Values estimated by a neural network for possibly hypothetical materials (not first-principles results)

Within ML-r2SCAN+rVV10, bilayer TiGeTe (remark: this method failed a lab check) is found to have a separation energy per unit area of 0.462 J m⁻². Within ML-r2SCAN+rVV10, 2L-CoSe (remark: this method failed a lab check) is found to have a separation energy per unit area of 0.380 J m⁻². 2L-OsZnTeO6 was studied in ML-r2SCAN+rVV10 (remark: this method failed a lab check), where its separation energy per unit area equals 0.504 J m⁻². 2L-Ta2CS2 was studied in ML-r2SCAN+rVV10 (remark: this method failed a lab check), where its separation energy per unit area equals 0.385 J m⁻². bilayer V3GeTe6 was studied in ML-r2SCAN+rVV10 (remark: this method failed a lab check), where its separation energy per unit area equals 0.351 J m⁻². Within ML-r2SCAN+rVV10, 2L-Ga2PTe2 (remark: this method failed a lab check) is found to have a separation energy per unit area of 0.276 J m⁻². Within ML-r2SCAN+rVV10, 2L-MnSe (remark: this method failed a lab check) is found to have a separation energy per unit area of 0.350 J m⁻². 2L-PdBr(OF) was studied in ML-r2SCAN+rVV10 (remark: this method failed a lab check), where its separation energy per unit area equals 0.306 J m⁻². 2L-BaMgP2Se6 was studied in ML-r2SCAN+rVV10 (remark: this method failed a lab check), where its separation energy per unit area equals 0.244 J m⁻². 2L-IrGe was studied in ML-r2SCAN+rVV10 (remark: this method failed a lab check), where its separation energy per unit area equals 0.456 J m⁻². Within ML-r2SCAN+rVV10, 2L-NiC4N2H8O4 (remark: this method failed a lab check) is found to have a separation energy per unit area of 0.549 J m⁻². 2L-ZrTeSe was studied in ML-r2SCAN+rVV10 (remark: this method failed a lab check), where its separation energy per unit area equals 0.295 J m⁻².